{"formula": "MgSrB2O5", "sg": "P2_1/c, #14", "case": "Sn substitutional on B", "xc": "ML-r²SCAN with HSE06 band edges", "remark": "further charges may be stable", "transition level above valence band (0/-1) [eV]": 3.59}
{"formula": "TiAl4O8", "sg": "C2/m, #12", "case": "Fe substitutional on Ti", "xc": "ML-r²SCAN with HSE06 band edges", "remark": "further charges may be stable", "transition level above valence band (0/-1) [eV]": 2.11}
{"formula": "ZnBe7Te8", "sg": "F-43m, #216", "case": "Li substitutional on Zn", "xc": "ML-r²SCAN+rVV10 with HSE06 band edges", "remark": "further charges may be stable", "transition level above valence band (0/-1) [eV]": 0.08}
{"formula": "MnMg2Te3", "sg": "Cc, #9", "case": "Mg-on-Mn antisite", "xc": "ML-r²SCAN+rVV10 with HSE06 band edges", "remark": "further charges may be stable", "transition level above valence band (0/-1) [eV]": 3.00}